# Machine-learning estimates for possibly hypothetical materials (not calculations)

compound, symmetry, method, energy of formation [eV/atom]
Sc2PtSbO8, #10, ML-DFT (r2SCAN), -2.19
Ca2Nb2O7 (calcium pyroniobate), #12, ML-hybrid DFT (HSE06), -3.03
GeIrO4, P21212, ML-DFT (r2SCAN), -1.29
HfZr3Ag2, #99, ML-DFT (r2SCAN), -0.10
PaAsTe, #129, ML-DFT (r2SCAN), -1.08
K5Ti2F12, #1, ML-r2SCAN+U, -3.41
LuBi3O6, R-3, ML-r2SCANh, -1.85
Mg5Ga15Ag16, #162, ML-DFT (r2SCAN), -0.02
Ca3La2Al15Au10, #191, ML-DFT (r2SCAN), -0.67
Al4AsS8, #7, ML-r2SCAN+D4, -0.89
Cu2PtO4, #88, ML-DFT (r2SCAN), -0.64
Al2Ag2BiI7Br2, Pnma, ML-r2SCAN+rVV10, -0.63
Ca2InRuO6, #14, ML-DFT (r2SCAN), -2.23
Th5Zn, #38, ML-DFT (r2SCAN), -0.04
YTa12Al3Cu4Pd4, #65, ML-DFT (r2SCAN), -0.24
CaGaCoO4, Cm, ML-r2SCAN+rVV10, -2.18